Machine-learning estimates, not calculations

{"formula": "4H-SiC", "sg": "P63mc", "case": "Cl on Si's site next to interstitial Cr", "xc": "ML-predicted HSE06", "remark": "shallow levels aren't counted", "transition level above valence band (+1/0) [eV]": 1.88}